# ML estimates for materials that may not exist

## WSi2/ZnO(0001) stack
ML-r2SCAN with HSE06 band edges results
remark: this method failed a lab check
barrier height Φ_Bn: -0.57 eV

## IrSn2/In2AsP(110) stack
ML-r2SCAN meta-GGA results
specific interfacial energy: 0.81 J m⁻²

## tungsten sulfoselenide (space group #186), Vac_S
ML-r2SCAN+rVV10 with HSE06 band edges results
remark: further charges may be stable
trap level E_t − E_v (−1/0): 1.12 eV

## ZnIn2Se2S2 (space group #1), Fe_Zn
ML-r2SCAN+rVV10 with HSE06 band edges results
remark: further charges may be stable
trap level E_t − E_v (0/+1): 0.77 eV

## Ba2ZrTiGe2O10 (space group P-1)
ML-r2SCAN meta-GGA results
static k value: 19.0

## Ta6O13(TeO3)2 (space group #176), Rh_Ta
ML-HSE06 hybrid DFT results
remark: further charges may be stable
trap level E_t − E_v (0/+1): 0.60 eV

## RhRu2Zn3 (space group #74)
ML-r2SCAN meta-GGA results
incompressibility: 197 GPa

## FeGe2CrSe4 (space group I-42m), (001) surface, from the bulk band edges
ML-HSE06 hybrid DFT results
ionization potential: 5.24 eV

## Ta4Ti8In9Ni27 (space group P4/mmm)
ML-r2SCAN meta-GGA results
Drude plasma frequency: 2.50 eV

## amorphous Sc0.9Mg0.1O1.45 on monolayer MoTe2
ML-r2SCAN with hybrid band edges results
remark: a learned potential made the glass; this method failed a lab check
conduction band offset E_c(Sc0.9Mg0.1O1.45) − E_c(MoTe2): 2.41 eV

## Ti2Pt3Rh2 (space group #139)
ML-r2SCAN meta-GGA results
estimated energy band gap: 0.00 eV

## amorphous Mo62Y19Si19 oxide
ML-r2SCAN with HSE06's shift results
remark: a learned potential made the glass; this method failed a lab check
estimated Tauc bandgap E_g: 4.16 eV

## Rh3Se8 on ZnTe(001)
ML-r2SCAN with HSE06 band edges results
remark: this method failed a lab check
barrier height Φ_Bn: 1.60 eV

## a-Ta2O5-MgO-SiO2 (36.1 mol% Ta2O5 and 27.2 mol% SiO2, balance MgO)
an ML model of a learned potential results
ρ_mass: 5.50 g/cm3

## Se10H9BrTe2 (space group #2)
ML-r2SCAN+rVV10 results
estimated energy band gap: 1.68 eV

## 2L-Sn5S2Br6
ML-r2SCAN+rVV10 results
remark: this method failed a lab check
interfacial work of separation: 0.275 J m⁻²

## AgCrSi2O6 (space group #15)
ML-HSE06 hybrid DFT results
high-frequency relative permittivity: 3.46

## Pu2SbSe2 (space group C2/m)
ML-r2SCAN+rVV10 results
remark: without LO-TO splitting
ω_max(Γ): 176 cm⁻¹

## 1L PdSe2 on a TaC(100) electrode
ML-r2SCAN+rVV10 with HSE06 band edges results
remark: this method failed a lab check
barrier height Φ_Bn: 0.77 eV

## Sr2Ag2PoSF2 (space group P4mm)
ML-r2SCAN meta-GGA results
ΔH_f: -2.15 eV/atom

## Fe(110) on BaSO4(100) (baryte structure)
ML-r2SCAN+rVV10 with HSE06 band edges results
barrier height Φ_Bn: 3.02 eV

## LaMg2NbN4 (space group Pmn21)
ML-r2SCAN meta-GGA results
high-frequency dielectric constant ε_∞ (r2SCAN): 5.60

## C10H13N2O7Sb (space group #2)
ML-r2SCAN+rVV10 results
estimated energy band gap: 3.06 eV

## CsCuAgPSe5 (space group #14)
ML-r2SCAN+rVV10 results
effective mass of a hole (m*_h): 2.21 m0

## Sr3Ta6Si4O26 (space group #189), W_Ta
ML-r2SCAN with HSE06 band edges results
remark: further charges may be stable
trap level E_t − E_v (−1/0): 4.30 eV

## In0.8125Ga0.1875As/InP0.6875Sb0.3125 heterojunction grown on InP(001)
ML-HSE06+SOC results
remark: this method failed a lab check
valence band offset E_v(In0.8125Ga0.1875As) − E_v(InP0.6875Sb0.3125): -0.22 eV

## Hf25Te52 (space group #147)
ML-r2SCAN meta-GGA results
rigidity modulus: 16.9 GPa

## bilayer HfNBr
ML-r2SCAN+rVV10 results
remark: this method failed a lab check
interfacial work of separation: 0.254 J m⁻²

## MoSb2O4(TeO3)2 (space group #15), Vac_O
ML-DD-RSH-CAM results
remark: further charges may be stable
trap level E_t − E_v (0/+1): 2.83 eV

## MgV2F12 (space group #148)
ML-r2SCAN+U and HSE06 results
static k value: 5.41

## Li2GdInF8 (space group #65)
ML-r2SCAN meta-GGA results
estimated energy band gap: 5.82 eV

## 1L GaTe on a Fe(100) electrode
ML-r2SCAN+rVV10 with HSE06 band edges results
remark: this method failed a lab check
barrier height Φ_Bn: 0.70 eV